Machine-learning estimates, not calculations

* PtO2(010) (Pnnm) on top of AlSb(110) (F-43m): surrogate r2SCAN+rVV10 work of separation 3.71 J/m²
* Ca2Nb2O7(110) (Fd-3m) on top of Dy2O3(110) (Ia-3): surrogate r2SCAN+rVV10 work of separation 1.43 J/m²
* Pa-3 ZnSe2(100) on C2/c Lu2SiO5(10-1): surrogate r2SCAN+rVV10 work of separation 0.63 J/m²
* Na(100) (Im-3m) on top of YSi2(10-11) (P6/mmm): surrogate r2SCAN+rVV10 work of separation 0.8 J/m²
* Zr(0001) on Ti-ended PbTiO3(100) (tetragonal perovskite structure): surrogate r2SCAN+rVV10 (remark: this method failed a lab check: a work of adhesion's change between two substrates) work of separation 3.23 J/m²
* AlTi4N3(0001) (P63/mmc) on top of GaAs(111)A (F-43m): surrogate r2SCAN+rVV10 (remark: this method failed a lab check: work of separation) work of separation 2.99 J/m²
* P63/mmc K3P(10-10) on P63/mmc BaNiO3(10-10): surrogate r2SCAN+rVV10 work of separation 1.03 J/m²
* Pm-3m BaNbO3(100) on Pa-3 PtAs2(100): surrogate r2SCAN+rVV10 (remark: this method failed a lab check: work of separation) work of separation 1.83 J/m²
* Nb3Pt(110) (Pm-3n) on top of AlB2(10-11) (P6/mmm): surrogate r2SCAN+rVV10 work of separation 4.29 J/m²
* Nb3Al2C(100) (P4132) on top of GeS(001) (Pnma): surrogate r2SCAN+rVV10 (remark: this method failed a lab check: work of separation) work of separation 1.79 J/m²
* TaS2(0001) (P63/mmc) on top of SrPd5(11-21) (P6/mmm): surrogate r2SCAN+rVV10 work of separation 1.77 J/m²
* SiS2(110) (Ibam) on top of RuS2(100) (Pa-3): surrogate r2SCAN+rVV10 work of separation 0.63 J/m²
* ScPdSb(110) (F-43m) on top of Mg2Ge(110) (Fm-3m): surrogate r2SCAN+rVV10 work of separation 1.99 J/m²
* P-6m2 MoC(11-20) on Pm-3m ScAl3(111): surrogate r2SCAN+rVV10 work of separation 3.97 J/m²
* Fe(110) coating on TaB(101) (CrB type): surrogate r2SCAN+rVV10 (remark: this method has passed no lab check, and failed one on pairs that react) work of separation 4.23 J/m²
* Cu2SnS3(010) (Cc) on top of SrCN2(01-12) (R-3m): surrogate r2SCAN+rVV10 work of separation 1.01 J/m²
* Nb(110) (Im-3m) on top of RbDyO2(10-14) (R-3m): surrogate r2SCAN+rVV10 (remark: this method failed a lab check: work of separation) work of separation 1.43 J/m²
* Ta3B2(111) (P4/mbm) on top of Pt2Si(100) (I4/mmm): surrogate r2SCAN+rVV10 work of separation 4.12 J/m²
* P63/m Nb3S4(10-10) on F-43m GaAs(110): surrogate r2SCAN+rVV10 (remark: this method failed a lab check: work of separation) work of separation 1.14 J/m²
* Ti3SiC2(0001) (P63/mmc) on top of MoSe2(0001) (P63/mmc): surrogate r2SCAN+rVV10 (remark: this method failed a lab check: work of separation) work of separation 2.08 J/m²
* MgF2(110) (P42/mnm) on top of AlP(110) (F-43m): surrogate r2SCAN+rVV10 work of separation 1.14 J/m²
* Tl(0001) coating on ZrSiO4(101) (zircon type): surrogate r2SCAN+rVV10 (remark: this method failed a lab check: a work of adhesion's change between two substrates) work of separation 0.78 J/m²
* C(110) (Fd-3m) on top of RbLaO2(10-14) (R-3m): surrogate r2SCAN+rVV10 work of separation 1.02 J/m²
* LaB6(111) (Pm-3m) on top of Ta5N6(0001) (P63/mcm): surrogate r2SCAN+rVV10 work of separation 2.11 J/m²